{"compound": "CuZn(110) on top of SrO-ended cubic perovskite-type strontium titanate (001)", "method": "ML-r2SCAN+rVV10", "remark": "this method failed a lab check", "work of separation [J/m2]": 0.8}
{"compound": "copper(001) on top of rock salt-type hafnium carbide (001)", "method": "ML-r2SCAN+rVV10", "remark": "this method failed a lab check", "work of separation [J/m2]": 2.5}